Estimated by a model fitted to DFT

With ML-predicted r²SCAN+rVV10, we obtain for the hexagonal ZrB2(10-11)/hexagonal Ti5Si3(10-11) interface a work of interfacial separation of 3.6 J/m².

Calculations on the cubic Rh(100)/cubic YP(100) interface with ML-predicted r²SCAN+rVV10 yield a work of interfacial separation of 3.2 J/m².

With ML-predicted r²SCAN+rVV10, we obtain for the hexagonal PbI2(0001)/rhombohedral Te4O9(0001) interface a work of interfacial separation of 0.2 J/m².

Calculations on the cubic K(100)/orthorhombic NaMgF3(010) interface with ML-predicted r²SCAN+rVV10 (remark: this method failed a lab check: work of separation) yield a work of interfacial separation of 0.3 J/m².

Calculations on the cubic Co2MnSi(110)/hexagonal NiSb(0001) interface with ML-predicted r²SCAN+rVV10 yield a work of interfacial separation of 3.4 J/m².

Calculations on the cubic Co(100)/orthorhombic SrSnO3(010) interface with ML-predicted r²SCAN+rVV10 (remark: this method failed a lab check: work of separation) yield a work of interfacial separation of 2.2 J/m².

With ML-predicted r²SCAN+rVV10, we obtain for I4/m Zr5Te4(110) on P21/c Pd7Se2(001) a work of interfacial separation of 1.8 J/m².

Calculations on the hexagonal TiB2(10-11)/hexagonal Ni3N(10-11) interface with ML-predicted r²SCAN+rVV10 yield a work of interfacial separation of 4.9 J/m².

Calculations on P63/mcm Ti5Si3(10-10) on Fm-3m CaO(100) with ML-predicted r²SCAN+rVV10 (remark: this method failed a lab check: work of separation) yield a work of interfacial separation of 1.3 J/m².

Calculations on I41/amd BaCu2O2(100) on P2/c GdTaO4(001) with ML-predicted r²SCAN+rVV10 yield a work of interfacial separation of 1.2 J/m².

With ML-predicted r²SCAN+rVV10, we obtain for R-3m TlSbTe2(0001) on F-43m BN(111)B a work of interfacial separation of 0.5 J/m².

Calculations on the cubic Mo3Ga(110)/cubic RbBr(100) interface with ML-predicted r²SCAN+rVV10 (remark: this method failed a lab check: work of separation) yield a work of interfacial separation of 0.7 J/m².